Estimates, from a fitted model

# ML-estimated isotropic shear modulus [GPa]; ML-estimated Debye temperature Θ_D [K]; ML-estimated Young modulus [GPa]; ML-estimated thermal conductivity [W/(m K)]
Ga3 P5 Zn3 48.5, 390, 122, 5.6
Ga1 Ge2 La1 O7 47.3, 420, 129, 2.59
Ni1 Pt3 Si3 66, 300, 184, 11.5
Ca2Sb2Be (Cmc21) 26.6, 280, 65, 1.90
Ga1 Mn1 Pd2 36.0, 250, 98, 34.0
KFe1.89Co0.11As2 (I4/mmm) 22.8, 230, 57, 2.67
MgMoF6 27.4, 370, 60, 4.01
Ca1 Ti1 (Pm-3m) 18.2, 270, 44.9, 27.7
V1.8Cd2P0.2O7 32.6, 360, 90, 2.39
Ba0.15Ta0.85C0.99 157, 480, 377, 22.2
Ga0.06Al0.94N 128, 920, 312, 38.4
Ti6InSiC4 127, 680, 298, 26.9
Os0.97Pd0.03 261, 470, 634, 92
Hg0.6Zn0.4S 21.9, 210, 59, 1.03
La1 Rh1 Te2 27.0, 210, 72, 5.6
Ge2 V1 107, 490, 252, 10.2
Cr0.9Fe0.1Si2 148, 780, 345, 8.5
Br3 Co1 Rb1 7.4, 140, 19.5, 0.86
C3 Fe3 Ga2 O12 (Ia-3d) 56, 530, 143, 3.28
Cd3 Tl2 6.9, 100, 19.3, 34.3
Hf0.4Sc0.6C0.94 133, 590, 316, 22.1
Zr0.8Ti0.2CoSb (F-43m) 80, 390, 199, 11.6
Ba1 Ge2 N2 O2 47.2, 380, 119, 4.40
Fe1 Mo1 Ti1 82, 430, 225, 25.6